Machine-learning estimates:

When a (010) slab of calcium nickel carbide Ca4Ni3C5 [C2/m] is calculated with ML-r2SCAN, the workfunction is 3.1 eV.

When the (102) surface of TbZnSn2 [P4/nmm] is calculated with ML-r2SCAN, the workfunction is 4.1 eV.

When the (111) surface of ScCo4N4 [P-4] is calculated with ML-r2SCAN, the workfunction is 4.4 eV.

When a (0001) slab of intermetallic Mg2OsAg3 [R-3m] is calculated with ML-r2SCAN, the workfunction is 3.8 eV.

We ran ML-r2SCAN on a (010) slab of lanthanum indium telluride La3InTe2 [Immm] and found that its workfunction is 3.2 eV.

We ran ML-r2SCAN on a (105) slab of ZrScSi2Pt [I4/mmm] and found that its workfunction is 4.0 eV.

We ran ML-r2SCAN on a (112) slab of intermetallic ScTi3Ir4 [P4/mmm] and found that its workfunction is 4.1 eV.

We ran ML-r2SCAN on a (101) slab of scandium iron carbide Sc3FeC4 [Immm] and found that its workfunction is 2.8 eV.